Ga12Zn6Mg [R-3, #148]
functional: ML-r2SCAN
absorption cross section per unit volume of a small sphere in water from 400 to 700 nm: 4.9 μm²/μm³